ML-DFT (r2SCAN) predicts that the (1 0 0) facet of Mg(YF$_{4}$)F (C2/c, monoclinic) (from the bulk band edges) has a valence band maximum below the vacuum level of 9.57 eV.
ML-hybrid DFT (HSE06) gives the (11$\bar{2}$0) facet of MgGa$_{4}$Sb$_{4}$Se (R3m, rhombohedral) (from the bulk band edges) a valence band maximum below the vacuum level of 4.82 eV.
ML-hybrid DFT (HSE06) gives the (01-12) surface of NiSiF6 (R-3) (from the bulk band edges) a valence band maximum below the vacuum level of 10.96 eV.
ML-DFT (r2SCAN) gives the (0 0 1) facet of Li$_{5}$TaO$_{5}$ (C2/m, monoclinic) (from the bulk band edges) a valence band maximum below the vacuum level of 4.51 eV.
ML-hybrid DFT (HSE06) predicts that the (21$\bar{3}$0) facet of Ba$_{3}$ZnTiWO$_{9}$ (P6$_{3}$mc, hexagonal) (from the bulk band edges) has a valence band maximum below the vacuum level of 6.48 eV.
ML-hybrid DFT (HSE06) gives the (010) surface of AgIrS2 (P21/m) (from the bulk band edges) a valence band maximum below the vacuum level of 6.04 eV.
ML-hybrid DFT (HSE06) gives the (0 1 1) facet of Cs$_{2}$MoSe$_{4}$ (Pnma, orthorhombic) (from the bulk band edges) a valence band maximum below the vacuum level of 5.26 eV.
ML-DFT (r2SCAN) predicts that the (0001) surface of NaCrSe2 (R-3m) (from the bulk band edges) has a valence band maximum below the vacuum level of 2.25 eV.
ML-DFT (r2SCAN) gives the (1 0 1) facet of NaFeGeO$_{4}$ (Pnma, orthorhombic) (from the bulk band edges) a valence band maximum below the vacuum level of 5.76 eV.
ML-hybrid DFT (HSE06) predicts that the (0 1 0) facet of PbLu$_{2}$O$_{4}$ (Ama2, orthorhombic) (from the bulk band edges) has a valence band maximum below the vacuum level of 5.49 eV.
ML-hybrid DFT (HSE06) gives the (0 0 1) facet of AlVO$_{3}$ (P$\bar{1}$, triclinic) (from the bulk band edges) a valence band maximum below the vacuum level of 5.40 eV.
ML-hybrid DFT (HSE06) gives the (130) surface of Cs2MgGe (Cmcm) (from the bulk band edges) a valence band maximum below the vacuum level of 2.10 eV.